Machine-learning estimates, not calculations

[surrogate r2SCAN+rVV10] P-3m1 MgBe2N2(0001) on P63mc ZnO(11-20): work of separation = 1.72 J/m²
[surrogate r2SCAN+rVV10] LaRu2 (100) on an AlInP2 (100) [zincblende (110)] substrate (remark: this method failed a lab check: work of separation): work of separation = 2.59 J/m²
[surrogate r2SCAN+rVV10] P4/mmm BaNb7O9(001) on F-43m InAs(110) (remark: this method failed a lab check: work of separation): work of separation = 0.71 J/m²
[surrogate r2SCAN+rVV10] LaCd (111) on a TiIr3 (111) substrate: work of separation = 3.42 J/m²
[surrogate r2SCAN+rVV10] VNi3 (001) on a Mo3Ge (100) substrate: work of separation = 5 J/m²
[surrogate r2SCAN+rVV10] CoSn (20-21) on a chromium aluminum carbide (0001) substrate: work of separation = 3.96 J/m²
[surrogate r2SCAN+rVV10] SrHg (100) on a technetium (10-10) substrate: work of separation = 2.52 J/m²
[surrogate r2SCAN+rVV10] Im-3m Na(110) on Fm-3m ZrN(100): work of separation = 0.64 J/m²